| Compound | Symmetry | Theory | Result |
|---|---|---|---|
| O4SeTe | P42/m | ML-r²SCAN | orientation-averaged linear expansion coefficient α(300 K) 19.0 ×10⁻⁶ K⁻¹ |
| KInSb4 | Fdd2 | ML-r²SCAN | orientation-averaged linear expansion coefficient α(300 K) 15.9 ×10⁻⁶ K⁻¹ |
| BFe3Ga | C2/m | ML-r2SCAN, quasi-harmonic to first order | average linear CTE at 300 K (r2SCAN) 11.4 ×10⁻⁶ K⁻¹ |
| Be3STe2 | P3m1 | ML-r2SCAN+rVV10 | orientation-averaged linear expansion coefficient α(300 K) 8.0 ×10⁻⁶ K⁻¹ |
| Co2CuGa | Fm-3m | ML-r²SCAN | orientation-averaged linear expansion coefficient α(300 K) 13.8 ×10⁻⁶ K⁻¹ |
| Ca9Pd | P63/mcm | ML-r2SCAN, quasi-harmonic to first order | average linear CTE at 300 K (r2SCAN) 18.4 ×10⁻⁶ K⁻¹ |
| CdS4Sc2 | Fd-3m | ML-r2SCAN, quasi-harmonic to first order | average linear CTE at 300 K (r2SCAN) 7.4 ×10⁻⁶ K⁻¹ |
| AsB3Na | P-3m1 | ML-r²SCAN | orientation-averaged linear expansion coefficient α(300 K) 13.8 ×10⁻⁶ K⁻¹ |